Estimates for ideal, clean interfaces

[ML-r2SCAN+rVV10] LaZn (111)/TaC (100): work of separation per unit area = 2.1 J/m2
[ML-r2SCAN+rVV10] HfRu (110)/TaS2 (0001): work of separation per unit area = 2.5 J/m2
[ML-r2SCAN+rVV10] NiGe (101)/SiO2 (100) (P43212) (remark: this method failed a lab check: work of separation): work of separation per unit area = 2.2 J/m2
[ML-r2SCAN+rVV10] Pb (111) on a CoO-ended PtCoO2 (01−11) substrate (remark: this method has passed no lab check, and failed one on pairs that react): interface separation energy = 1.7 J/m2
[ML-r2SCAN+rVV10] P4/nmm TaMoN(001) on P4/nmm LaOCl(001) (remark: this method failed a lab check: work of separation): work of separation per unit area = 0.5 J/m2
[ML-r2SCAN+rVV10] CrO2 (100)/AlSb (111)B (remark: this method failed a lab check: work of separation): work of separation per unit area = 1.3 J/m2
[ML-r2SCAN+rVV10] NbB2 (10-11)/PtGe2 (110): work of separation per unit area = 1.6 J/m2
[ML-r2SCAN+rVV10] Pnma Bi2S3(100) on Pnma LaGaO3(001): work of separation per unit area = 0.7 J/m2